Estimates for ideal, clean interfaces

* P4/nmm CuMnAs(001) on P-6m2 ZrTe(10-10): estimated r²SCAN+rVV10 work of separation 1.5 J/m²
* tetragonal CuAlS2(110)/cubic ErAuSn(110) interface: estimated r²SCAN+rVV10 work of separation 1.3 J/m²
* hexagonal YSi2(10-10)/B1 NdTe(100) interface: estimated r²SCAN+rVV10 work of separation 1.1 J/m²
* tetragonal Mo2N(001)/trigonal CdAs2O6(10-12) interface: estimated r²SCAN+rVV10 (remark: this method failed a lab check: work of separation) work of separation 2.2 J/m²
* hexagonal MnBi(10-10)/orthorhombic perovskite BaPbO3(001) interface: estimated r²SCAN+rVV10 (remark: this method failed a lab check: work of separation) work of separation 2.6 J/m²
* trigonal Ag2F(01-11)/rhombohedral B6As(10-11) interface: estimated r²SCAN+rVV10 (remark: this method failed a lab check: work of separation) work of separation 2.1 J/m²
* cubic BeSe(111)A/zircon-type CaCrO4(100) interface: estimated r²SCAN+rVV10 work of separation 1.1 J/m²
* monoclinic CaTiSiO5(100)/hexagonal CdSe(10-10) interface: estimated r²SCAN+rVV10 work of separation 0.5 J/m²
* P6422 TaSi2(0001) on Pbam Y4C5(010): estimated r²SCAN+rVV10 work of separation 3.2 J/m²
* Pt(001)–B-terminated aluminium diboride-structured YB2(0001) interface: estimated r²SCAN+rVV10 (remark: this method has passed no lab check, and failed one on pairs that react) work of separation 5.3 J/m²
* rhombohedral Ge4As2Te7(0001)/cubic RbH(100) interface: estimated r²SCAN+rVV10 work of separation 0.2 J/m²
* trigonal NiTe2(0001)/hexagonal MoSe2(0001) interface: estimated r²SCAN+rVV10 (remark: this method failed a lab check: work of separation) work of separation 0.3 J/m²
* cubic Ca(100)/cubic ScPt3(100) interface: estimated r²SCAN+rVV10 work of separation 3.4 J/m²
* Fm-3m Ag(111) on Pm-3m PdCu3(100): estimated r²SCAN+rVV10 work of separation 2.9 J/m²
* monoclinic Ag2SiS3(001)/anti-Ruddlesden-Popper Na4OI2(001) interface: estimated r²SCAN+rVV10 work of separation 0.4 J/m²
* trigonal Ti2O(0001)/monoclinic Ni3Sn4(20-1) interface: estimated r²SCAN+rVV10 work of separation 3.6 J/m²
* TiO2(100) (P42/mnm)/cubic LaP(100) interface: estimated r²SCAN+rVV10 work of separation 0.6 J/m²
* cubic Nb3Pt(111)/hexagonal Sr(10-10) interface: estimated r²SCAN+rVV10 work of separation 2.3 J/m²
* cubic LaPt2(111)/high-temperature BaSiO3(001) interface: estimated r²SCAN+rVV10 (remark: this method failed a lab check: work of separation) work of separation 1.1 J/m²
* R-3m KTbS2(10-11) on I4/mmm KrF2(101): estimated r²SCAN+rVV10 work of separation 0.6 J/m²
* cubic CoSi(110)/hexagonal Re(10-10) interface: estimated r²SCAN+rVV10 work of separation 4.4 J/m²
* cubic GaN(110)/tetragonal Ga2Te5(101) interface: estimated r²SCAN+rVV10 work of separation 0.7 J/m²
* Rh(111)–fluorite-structured CoSi2(111) interface: estimated r²SCAN+rVV10 (remark: this method has passed no lab check, and failed one on pairs that react) work of separation 4.7 J/m²
* CaCu5-type YCo5(0001)/trigonal GeO2(10-10) interface: estimated r²SCAN+rVV10 (remark: this method failed a lab check: work of separation) work of separation 3.3 J/m²